# Surrogate-model predictions for possibly hypothetical materials

interface of BaZrO3 with SrZr0.5Hf0.5O3, pseudomorphic on SrTiO3(001) / an ML model of a dielectric-dependent hybrid + spin-orbit coupling (remark: this method failed a lab check) / hole barrier from the first layer into the second 0.14 eV